# Learned estimates of DFT results for real and hypothetical materials (not calculations)

compound	symmetry	theory	double refraction for 589 nm light
Hf15OsO32	P1	ML-r2SCAN shifted to the HSE06 gap	0.074